Predictions of a model fitted to DFT for materials that may not exist (not calculations)

Sc$_{10}$Ti$_{18}$Nb$_{5}$Fe$_{27}$ (space group I4/mmm) by ML-r²SCAN → CIE L* 79.4
KScUBr6 (space group P-31c) by ML-r2SCAN+U → magnetisation μ$_{0M}$ 0.115 T
SrMgIrO$_{5}$ (space group P1) by ML-r²SCAN → separation between the lowest conduction band and the next one of the same spin 0.10 eV
TbTi3GaTc2Pd2 (space group R-3m) by ML-r²SCAN → maximum ρλ over the transport axes 32.5 ×10⁻¹⁶ Ω m²
Sc$_{6}$GeC$_{2}$O$_{3}$ (space group C2/m) by ML-r²SCAN → ε$_{2}$ at 0.75 eV excluding the intraband (Drude) term 16.9
Sr$_{4}$Nb$_{2}$O$_{9}$ (space group P-3c1) by ML-r²SCAN → average LO phonon energy 62.0 meV
Hf6RhSn (space group Pm-3) by ML-r²SCAN → bare conduction-electron plasma energy E$_{p}$ 3.05 eV
Cr$_{3}$Ni$_{3}$As$_{4}$Ir$_{2}$Rh$_{4}$Au$_{2}$ (space group C2/m) by ML-r²SCAN → ratio of bulk modulus to shear modulus 2.80
Fe2Ga3Al5 (space group P4/mmm) by ML-r²SCAN → ε$_{2}$ at 3 eV excluding the intraband (Drude) term 26.2
Nd$_{3}$InSe$_{6}$ (space group Pnnm) by ML-r²SCAN (remark: 4f levels left out) → predicted dE_g^dir/d ln V 2.01 eV
As$_{2}$MoO$_{8}$ (space group Cm) by ML-r²SCAN → r²SCAN energy gap without spin-orbit interaction 2.29 eV
amorphous SiC (atomic ratio Si:C = 53:47, 2.474 g/cm3) by ML-r2SCAN+rVV10 (remark: a learned potential made the glass; the potential biases the coordination) → mean number of nearest neighbours 3.8
CdMgZnF$_{6}$ (space group P-31c), at 300 K by ML-r²SCAN → anharmonic phonon linewidth as a percentage of phonon frequency (weighted by heat capacity) 2.86
LuNiCo (space group P-62m) by ML-r²SCAN → imaginary part of the dielectric constant at a wavelength of 633 nm 25.2
Co$_{3}$Ga$_{4}$ (space group R-3m) by ML-r²SCAN → net spin moment 0.001 Bohr magnetons per atom
InNi3S2V (space group P-3m1) by ML-r²SCAN → modulus of the electron spin polarization P(E$_{F}$) 0.9 %
W$_{4}$C$_{9}$Se$_{3}$F$_{4}$ (space group C2/m) by ML-r2SCAN+U shifted to the HSE06 gap → direct optical absorption onset E$_{onset}$ at 10 μm⁻¹ 2.19 eV
Ba$_{2}$CeTi$_{2}$Mn$_{2}$O$_{9}$ (space group P2), at 300 K by ML-r2SCAN+U → percentage contribution of four-phonon processes to the scattering of heat-carrying phonons 7.0
Sr$_{2}$MgAu$_{3}$Sb$_{4}$ (space group P-4m2) by ML-r²SCAN → lowest plasma frequency ω$_{p}$ 0.93 eV
Gd$_{3}$HoO$_{6}$ (space group Cmc2$_{1}$) by ML-r²SCAN → specific heat at constant volume at 298 K 0.282 kJ/(kg K)
CsLaIn$_{2}$Br$_{6}$ (space group R3) by ML-r2SCAN+rVV10 shifted to the HSE06 gap → ordinary-ray index of refraction at a wavelength of 589 nm 1.98
Cd$_{4}$MnS$_{5}$ (space group I-4) by ML-r2SCAN+rVV10 → magnetisation μ$_{0M}$ 0.005 T
Sr$_{3}$SeS$_{2}$ (space group P-42$_{1}$m) by ML-r2SCAN+rVV10 → single-crystal elastic constant C13 25 GPa
Ca$_{2}$Hf$_{2}$Cr$_{2}$Ni$_{3}$As$_{6}$ (space group P4) by ML-r²SCAN → d ln M/d ln V 1.03